Learned estimates of DFT results for possibly hypothetical materials (not calculations).

Formula; Symmetry; Functional; Remark; Predicted E_g [eV]
C11H10ClSO2; P21, No. 4; ML-HSE06; -; 3.59
AuPt16V3Se4; P2/m, No. 10; ML-HSE06; -; 0.00
Ga5Zn2P5S2; Imm2, No. 44; ML-HSE06; -; 2.35
Cs2CuF8; C2/m; ML-HSE06; -; 2.18
Fr3NaMgH6; P3; ML-HSE06; -; 3.55
ordered HfGe0.4Sn0.6O4; I41/amd, No. 141; ML-HSE06; -; 4.96
ZnPm31N31Se; Cm, No. 8; ML-HSEsol; 4f levels left out; 0.95
SnMg2Se4; Cmmm, No. 65; ML-HSE06; -; 1.33
Mn6SiPo4Ge2; P-1; ML-HSE06; -; 0.58
Au3InCd4Li2S2O8; R-3m, No. 166; ML-HSE06; -; 1.29
ordered Rb3I0.25Br0.5Cl0.25O; Pnnm, No. 58; an ML model of an optimally tuned hybrid with spin-orbit coupling; -; 3.60
Rb3GeSe3; C2/c, No. 15; ML-GW (G0W0 from r2SCAN); -; 3.54